Machine-learning estimates, not calculations

Q: What does ML-estimated r2SCAN+rVV10 give for a rhombohedral Bi (01-12)/tetragonal Nb3B2 (110) stack?
A: The work of separation is 2.91 J/m².

Task: estimate the ML-estimated r2SCAN+rVV10 result for the Ag (001)/Ti2N (110) interface (remark: this method has passed no lab check, and failed one on pairs that react).
Answer: work of separation 2.55 J/m²

Q: What does ML-estimated r2SCAN+rVV10 give for an α-Ta (100)/scheelite-type HfGeO4 (103) stack (remark: this method failed a lab check: work of separation)?
A: The work of separation is 3.6 J/m².

Q: What does ML-estimated r2SCAN+rVV10 give for a cubic SrMg (100)/cubic ZrRu (111) stack?
A: The work of separation is 3.39 J/m².

Task: estimate the ML-estimated r2SCAN+rVV10 result for a cubic Ca (110)/cubic ZnSe (110) stack (remark: this method failed a lab check: work of separation).
Answer: work of separation 1.69 J/m²

Task: estimate the ML-estimated r2SCAN+rVV10 result for a tetragonal TaMoN (001)/PbFCl-type CaHBr (001) stack (remark: this method failed a lab check: work of separation).
Answer: work of separation 0.4 J/m²

Q: What does ML-estimated r2SCAN+rVV10 give for P63/mmc Pt2B(0001) on I4/mmm Bi2O2Se(103) (remark: this method failed a lab check: work of separation)?
A: The work of separation is 1.51 J/m².

Q: What does ML-estimated r2SCAN+rVV10 give for a bcc Mo (110)/tetragonal Bi2O2Se (101) stack (remark: this method failed a lab check: work of separation)?
A: The work of separation is 2.38 J/m².

Q: What does ML-estimated r2SCAN+rVV10 give for a cubic TmMg (100)/tetragonal HfO2 (100) stack (remark: this method failed a lab check: work of separation)?
A: The work of separation is 1.99 J/m².

Q: What does ML-estimated r2SCAN+rVV10 give for a monoclinic Pt3Si (110)/orthorhombic HfSi2 (001) stack?
A: The work of separation is 3.8 J/m².

Task: estimate the ML-estimated r2SCAN+rVV10 result for F-43m ZnS(110) on Pa-3 SrN2O6(110).
Answer: work of separation 0.34 J/m²

Q: What does ML-estimated r2SCAN+rVV10 give for a trigonal Co2AlSi2 (11-20)/tetragonal Sn (110) stack?
A: The work of separation is 1.84 J/m².

Q: What does ML-estimated r2SCAN+rVV10 give for a tetragonal RbAlF4 (100)/tetragonal RbN3 (101) stack?
A: The work of separation is 0.56 J/m².

Task: estimate the ML-estimated r2SCAN+rVV10 result for the Na (110)/WO2 (111) interface (remark: this method has passed no lab check, and failed one on pairs that react).
Answer: work of separation 1.07 J/m²

Task: estimate the ML-estimated r2SCAN+rVV10 result for Pm-3m Po(100) on P63/mmc Be(0001).
Answer: work of separation 0.75 J/m²

Q: What does ML-estimated r2SCAN+rVV10 give for a fcc Co (100)/cubic PbSe (100) stack (remark: this method failed a lab check: work of separation)?
A: The work of separation is 1.68 J/m².

Q: What does ML-estimated r2SCAN+rVV10 give for P63/mmc Co(0001) on P6222 NbGe2(0001)?
A: The work of separation is 3.79 J/m².

Task: estimate the ML-estimated r2SCAN+rVV10 result for an orthorhombic Y3Ge4 (001)/tetragonal CuAlSe2 (110) stack (remark: this method failed a lab check: work of separation).
Answer: work of separation 1.58 J/m²

Q: What does ML-estimated r2SCAN+rVV10 give for Fm-3m NdS(100) on Pnma Cr3C2(100)?
A: The work of separation is 2.34 J/m².

Task: estimate the ML-estimated r2SCAN+rVV10 result for a rhombohedral Sb (0001)/hexagonal NiSb (10-10) stack.
Answer: work of separation 0.51 J/m²

Task: estimate the ML-estimated r2SCAN+rVV10 result for a cubic ScPt (110)/orthorhombic LaCrO3 (001) stack (remark: this method failed a lab check: work of separation).
Answer: work of separation 2.74 J/m²

Q: What does ML-estimated r2SCAN+rVV10 give for a hexagonal PdTe (10-10)/cubic CrN (100) stack (remark: this method failed a lab check: work of separation)?
A: The work of separation is 0.81 J/m².

Task: estimate the ML-estimated r2SCAN+rVV10 result for a cubic GeTe (100)/cubic CrN (100) stack.
Answer: work of separation 0.84 J/m²

Q: What does ML-estimated r2SCAN+rVV10 give for Fm-3m Au(111) on P21 HfZrO4(001) [ferroelectric hafnia (100)] (remark: this method failed a lab check: work of separation)?
A: The work of separation is 0.77 J/m².

Q: What does ML-estimated r2SCAN+rVV10 give for a tetragonal Ta2Se (001)/cubic BP (110) stack (remark: this method failed a lab check: work of separation)?
A: The work of separation is 0.37 J/m².

Q: What does ML-estimated r2SCAN+rVV10 give for a hexagonal Cd (10-11)/cubic CaSe (100) stack (remark: this method failed a lab check: work of separation)?
A: The work of separation is 0.52 J/m².

Q: What does ML-estimated r2SCAN+rVV10 give for the Be (0001)/Mo2N (100) interface (remark: this method has passed no lab check, and failed one on pairs that react)?
A: The work of separation is 3.29 J/m².

Q: What does ML-estimated r2SCAN+rVV10 give for P63/mmc MoSe2(0001) on Pnma GdScO3(001)?
A: The work of separation is 0.42 J/m².

Q: What does ML-estimated r2SCAN+rVV10 give for an α-Ta (110)/hexagonal Pd2Si (10-10) stack?
A: The work of separation is 4.29 J/m².

Q: What does ML-estimated r2SCAN+rVV10 give for the RuAl (110)/4H-structured SiC (11−20) interface (remark: this method failed its lab check)?
A: The work of separation is 3.56 J/m².

Q: What does ML-estimated r2SCAN+rVV10 give for Fm-3m Rh2P(110) on Fd-3m TiW(110) [bcc (110)]?
A: The work of separation is 4.56 J/m².

Q: What does ML-estimated r2SCAN+rVV10 give for a bcc V (110)/orthorhombic RuB2 (001) stack?
A: The work of separation is 5.01 J/m².